Machine-learning estimates, not calculations

## P-3m1 PtSe2(0001) on P-4m2 InGaAs2(100) [zincblende (110)]
surrogate r2SCAN+rVV10 results
remark: this method failed a lab check: work of separation
ideal work of separation: 0.32 J m⁻²

## cubic MgPd(100)/cubic InAs(100) stack
surrogate r2SCAN+rVV10 results
remark: this method failed a lab check: work of separation
ideal work of separation: 2.5 J m⁻²

## cubic SrHg(110)/tetragonal Ga$_{2}$AsP(112) [zincblende (110)] stack
surrogate r2SCAN+rVV10 results
remark: this method failed a lab check: work of separation
ideal work of separation: 1.5 J m⁻²

## monoclinic CuAl(11$\bar{2}$)/hexagonal NbB$_{2}$(10$\bar{1}$1) stack
surrogate r2SCAN+rVV10 results
ideal work of separation: 2.72 J m⁻²

## rhombohedral SrCeN$_{2}$(10$\bar{1}$4)/rhombohedral BaTiF$_{6}$(10$\bar{1}$0) stack
surrogate r2SCAN+rVV10 results
ideal work of separation: 0.83 J m⁻²

## hexagonal Re(0001)/rhombohedral Bi$_{2}$Te$_{2}$Se(0001) stack
surrogate r2SCAN+rVV10 results
remark: this method failed a lab check: work of separation
ideal work of separation: 1.47 J m⁻²

## monoclinic MoO$_{2}$(100)/rhombohedral Ba$_{2}$PCl(0001) stack
surrogate r2SCAN+rVV10 results
remark: this method failed a lab check: work of separation
ideal work of separation: 0.91 J m⁻²

## ε-Ni$_{3}$N(11$\bar{2}$1)/body-centered cubic Nb(110) stack
surrogate r2SCAN+rVV10 results
ideal work of separation: 4.87 J m⁻²

## cubic ScNiBi(110) covered by tetragonal copper zinc germanium sulfide (110)
surrogate r2SCAN+rVV10 results
ideal work of separation: 1.34 J m⁻²

## Be(0001) on ZrO2-ended BaZrO3(001) (cubic perovskite structure)
surrogate r2SCAN+rVV10 results
remark: this method failed a lab check: a work of adhesion's change between two substrates
ideal work of separation: 0.94 J m⁻²

## β-Co(100)/tetragonal CoPt(001) stack
surrogate r2SCAN+rVV10 results
ideal work of separation: 4.72 J m⁻²

## t-HfO$_{2}$(101)/rhombohedral Sb$_{2}$TeSe$_{2}$(0001) stack
surrogate r2SCAN+rVV10 results
ideal work of separation: 0.33 J m⁻²

## tetragonal SnO$_{2}$(100)/monoclinic MgV$_{2}$O$_{6}$(001) stack
surrogate r2SCAN+rVV10 results
ideal work of separation: 1.23 J m⁻²

## orthorhombic ScGe(001)/CrB-type NiB(111) stack
surrogate r2SCAN+rVV10 results
ideal work of separation: 2.4 J m⁻²

## Pm-3n Nb3Au(111) on Cmcm Fe3Al2Si4(010)
surrogate r2SCAN+rVV10 results
ideal work of separation: 4.09 J m⁻²

## cubic Fe$_{4}$N(110)/trigonal Sb$_{2}$Te(0001) stack
surrogate r2SCAN+rVV10 results
ideal work of separation: 1.91 J m⁻²